Machine-learning estimates, not calculations

orthorhombic Pd2B(101) on a cubic Si(110) substrate by estimated r2SCAN+rVV10 (remark: this method failed a lab check: work of separation) -> work of separation 2.5 J/m²
antifluorite Rh2P(100) on a hexagonal Ru(0001) substrate by estimated r2SCAN+rVV10 -> work of separation 4.92 J/m²
tetragonal AcOCl(001) on a tetragonal Sr2TiO4(001) substrate by estimated r2SCAN+rVV10 -> work of separation 0.2 J/m²
cubic TiN(100) on a cubic LaSe(100) substrate by estimated r2SCAN+rVV10 -> work of separation 1.08 J/m²
W(110) on CdF2(111) (fluorite structure) by estimated r2SCAN+rVV10 (remark: this method failed a lab check: a work of adhesion's change between two substrates) -> work of separation 1.38 J/m²
cubic LaMg(100) on a monoclinic CuAl(10-1) substrate by estimated r2SCAN+rVV10 -> work of separation 2.72 J/m²
AlB2-type YSi2(11-20) on a tetragonal LuVO4(100) substrate by estimated r2SCAN+rVV10 (remark: this method failed a lab check: work of separation) -> work of separation 0.63 J/m²
cubic LiBr(110) on an orthorhombic antiperovskite Ca3AsN(100) substrate by estimated r2SCAN+rVV10 -> work of separation 0.7 J/m²
In(101)/Ta-terminated TaN(10−11) (tungsten carbide structure) by estimated r2SCAN+rVV10 (remark: this method has passed no lab check, and failed one on pairs that react) -> work of separation 2.84 J/m²
rock-salt GdSb(100) on a cubic CaO(100) substrate by estimated r2SCAN+rVV10 (remark: this method failed a lab check: work of separation) -> work of separation 0.81 J/m²
cubic ZrO2(111) on a hexagonal K3Bi(0001) substrate by estimated r2SCAN+rVV10 -> work of separation 0.52 J/m²
I4/mcm TlInTe2(110) on Fm-3m CaO(100) by estimated r2SCAN+rVV10 -> work of separation 0.41 J/m²
trigonal MgI2(0001) on a trigonal Se(10-10) substrate by estimated r2SCAN+rVV10 -> work of separation 0.16 J/m²
CuPd(110)/CaF2(111) (fluorite structure) by estimated r2SCAN+rVV10 (remark: this method failed a lab check: a work of adhesion's change between two substrates) -> work of separation 0.53 J/m²
antiperovskite Na3OCl(100) on a tetragonal AgTaF6(001) substrate by estimated r2SCAN+rVV10 -> work of separation 1.08 J/m²
L12 NbIr3(100) on a CsCl-type SmRh(100) substrate by estimated r2SCAN+rVV10 -> work of separation 5.06 J/m²
tetragonal CrO2(100) on a CsCl-type LiTl(110) substrate by estimated r2SCAN+rVV10 -> work of separation 1.85 J/m²
η′-Cu6Sn5(001) on an α-CdP2(100) substrate by estimated r2SCAN+rVV10 (remark: this method failed a lab check: work of separation) -> work of separation 1.15 J/m²
RuAl(110)/MgB2(10−11) (aluminium diboride structure) by estimated r2SCAN+rVV10 (remark: this method has passed no lab check, and failed one on pairs that react) -> work of separation 3.57 J/m²
cubic V3Si(110) on a scheelite-type ZrGeO4(001) substrate by estimated r2SCAN+rVV10 (remark: this method failed a lab check: work of separation) -> work of separation 2.63 J/m²
cubic NdSe(100) on an orthorhombic Sr2Ge(001) substrate by estimated r2SCAN+rVV10 (remark: this method failed a lab check: work of separation) -> work of separation 0.76 J/m²
rhombohedral PtTe(0001) on a hexagonal AuSn(0001) substrate by estimated r2SCAN+rVV10 -> work of separation 1.06 J/m²
Pm-3m CsPbBr3(100) on Pn-3m Cu2O(110) by estimated r2SCAN+rVV10 -> work of separation 1.03 J/m²
P4/mmm FePd(001) on Fm-3m PbF2(111) by estimated r2SCAN+rVV10 (remark: this method failed a lab check: work of separation) -> work of separation 1.43 J/m²